Estimates, from a fitted model

Columns: ML-estimated atomic volume [Å³]; ML-estimated temperature of fusion [kelvins]; ML-estimated thermal conductivity k [W/(m K)]
KMgBr3 | 29.1, 790, 0.84
Br7ErHNa3 | 28.5, 654, 0.55
Nb2O10P | 16.41, 855, 3.34
Ba2Cr2MoO16P4 | 13.46, 1462, 2.88
Sr5Ni6O12 (P2/c) | 12.82, 1800, 3.69
Cu2CdSiO4 | 12.02, 1380, 2.26
Na2BaMnV2O8 | 13.59, 1383, 1.91
CoY | 20.0, 1379, 13.9
Ba3K2Mn2O21P6 | 14.25, 1342, 1.70
BiI2F6 | 20.0, 491, 0.68
TiH2C2O6 | 10.46, 679, 3.20
HoPb3Se4 | 28.0, 1482, 0.96
CsSbSeF4 | 22.2, 580, 0.60
LaNiTl | 22.7, 1201, 6.8
Na2Ga2Er2O7 | 13.38, 1664, 3.27
Cr0.8Rh0.2F2 | 12.61, 1229, 2.76